Machine-learning estimates, not calculations

{"compound": "SiC", "space_group": "F-43m", "system": "Mn migration by the interstitial mechanism, 3C, charge 0", "method": "surrogate r2SCAN", "long-range migration barrier [eV]": 2.44}